Rough figures, taken from calculations and perturbed at random

Calculations on La on Hf's site next to a vacancy of O in HfO2 in Pca21 with approximate HSE06 yield an ε(−/3−) − Ev of 5.09 eV.